intermetallic HfTiAu(001) slab (space group P4/nmm, No. 129) | an ML model of the study of adsorption in HSE06 (starting from r²SCAN's structures) | adsorption energy of N by HSE06: -2.72 eV
intermetallic Ra2Pt (space group R3m, No. 160) | ML-r²SCAN | phonon-limited resistivity at 300 K: 28.5 μΩ cm
intermetallic CsIn2Cu7Sn6 (space group R-3m, No. 166) | ML-r²SCAN+rVV10 | predicted band gap: 0.00 eV
a-B0.89Ti0.11O1.55 | ML-r²SCAN+rVV10 (remark: a learned potential made the glass) | Young's modulus: 37.0 GPa
MgZr3 (space group P63/mmc), (20-21) surface | an ML model of the study of adsorption in HSE06 (starting from r²SCAN's structures) | adsorption energy of H by HSE06: -1.19 eV
a-B0.66Ge0.34O1.67 | ML-r²SCAN (remark: a learned potential made the glass) | static dielectric constant: 4.23
amorphous Si0.7Sc0.3O1.59N0.18 on SiGe3 | ML-r²SCAN with hybrid band edges (remark: a learned potential made the glass; this method failed a lab check) | electron barrier: 3.17 eV
GaAs/Ge0.9375Sn0.0625 heterojunction grown on Ge(110) | ML-HSE06 + SOC (remark: this method failed a lab check) | electron barrier from the first layer into the second: -0.10 eV
intermetallic MgTiIrAl(110) slab (space group F-43m, No. 216), from the bulk band edges | ML-HSE | ionization energy: 4.21 eV
TiFe2Ga contact to diamond (001) | ML-r²SCAN | interface energy: 3.62 J/m²
cubic YN (100)/cubic Na2Se (110) interface | ML-r²SCAN+rVV10 with HSE06 band edges | valence offset (film less substrate): 1.25 eV
TiPd13Se2S2(10-12) slab (space group P63/mmc, No. 194) | ML-r²SCAN+rVV10 | surface energy: 1.32 J/m2